These calculated values have been blurred a little, so none is exact

Q: What does approximate DFT (r2SCAN) give for diffusion of zirconium-site lanthanum via zirconium vacancies in tetragonal zirconium dioxide (-5 charge state) (remark: r2SCAN's barrier changed by -3.96 eV from the smaller supercell to the larger, so it may not be converged in the cell's size; With this defect the whole of the smaller supercell can distort from the tetragonal structure, and fall in r2SCAN by 1.0 eV; The lowest form's or the saddle's largest moves, in the smaller cell and then in HSE06, add up to over 0.8 Å, so HSE06's value is less sure)?
A: The three-dimensional migration energy is 3.24 eV.

Q: What does approximate hybrid DFT (HSE06) give for C on O's site next to La on Hf's site in monoclinic HfO2 (P21/c)?
A: The pair binding energy (> 0 is attractive) for C(O)⁺ + La(Hf)⁻ → (C(O)-La(Hf))⁰ is 1.03 eV.